Estimates, from a fitted model

ML-estimated longitudinal velocity [m/s]:
EuOs4Bi12 | 2975
Eu2MgSb2 | 3507
Ge0.75Sn0.25 | 4503
Cu2.96Ag0.04SbSe4 | 3945
Cr0.65V0.35GeTe3 | 2939
GdBi1.71Ni0.72Sn0.2 [P4/nmm] | 3189
IrI4 (iridium(IV) iodide) | 2220
ZrCoCu | 5181
Tb5Ho3Co16As12 | 5014
CsYS2 | 4412
LiBe2Ge4 | 5185
Rh0.1Co0.9As | 5455
Sr2MgSb2 | 3772
SnCl4 (stannic chloride) [P21/c] | 2380
Cs2Zr5Ge2Te10 | 3185
LiEuS4F | 4017
Pt0.7Sn0.3O2 | 5869
SrSmAgTe3 | 3243
LiMo2 | 5414
In2TeSe2 | 2599
TlSnBiPtS6 | 3267
CrGe0.92Si0.08Te3 | 2951
Ge0.8Al0.2 | 4761
Sc1.12Ir0.9016Rh0.0784Sb0.9 | 4653